Estimates from a network trained on simulations for possibly hypothetical materials (not first-principles results):

InP(001)–Hf2Ga3 interface by ML-r²SCAN with HSE06 band edges (remark: this method failed a lab check) → electron barrier height 0.36 eV
HfTi2Ag2C2 in No. 166 by ML-DFT-r2SCAN → heat of formation -0.61 eV atom⁻¹
B24Fe44Hf32 metallic glass by ML-DFT-r2SCAN (remark: a learned potential made the glass; the modulus is about 15% above a fully relaxed glass's) → E 144 GPa
MgP2O6 in C2/m, P on Mg's site by ML-r²SCAN with HSE06 band edges (remark: further charges may be stable) → charge-state transition level (+1/0) referenced to the VBM 4.80 eV
K3Cd2F7 in No. 139 by ML-DFT-r2SCAN → r2SCAN high-frequency relative permittivity 2.13
HfIn4C4 in No. 186, neutral indium vacancy (VIn), In-rich growth conditions by ML-DFT-r2SCAN → formation energy E_f 1.34 eV
P5Se12 in No. 5 by ML-DFT-HSE06 → high-frequency dielectric constant 6.65
HfPdPt in No. 194 by ML-DFT-r2SCAN → shear modulus of elasticity 46.5 GPa
La4Ir3Rh2(011) surface in No. 62 by ML-RPBE → RPBE-calculated carbon adsorption energy ΔE_C* 1.97 eV
Ba2Ni in No. 227 by ML-r²SCAN+rVV10 → B_0 13.1 GPa
SrSc2S6 in No. 162, S_i diffusion, path: the easiest by ML-r²SCAN on a learned potential's paths → diffusion energy barrier 0.82 eV
cobalt(II) metavanadate (CoV2O6) in No. 162, (10-12) face by ML-r²SCAN+U → specific surface energy 0.62 J/m²